A fitted model's guesses for real and hypothetical materials (not simulated directly).

[ML-r2SCAN+D3] melt-quenched amorphous As0.32Sb0.31S0.29Se0.08 (remark: a learned potential made the glass): estimated gap without tail states = 1.40 eV
[ML-r²SCAN] melt-quenched amorphous silicon lanthanum aluminum oxynitride (La/(Si+La+Al) = 0.13, Al/(Si+La+Al) = 0.05, N/(N+O) = 0.07) (remark: a learned potential made the glass): estimated gap with tail states = 3.87 eV
[ML-r2SCAN+D3] amorphous Ge24As44Te27Se5 (remark: a learned potential made the glass): estimated gap without tail states = 1.13 eV
[ML-r2SCAN+D3] melt-quenched amorphous Se0.44As0.34S0.16Sb0.06 (remark: a learned potential made the glass): estimated gap without tail states = 1.70 eV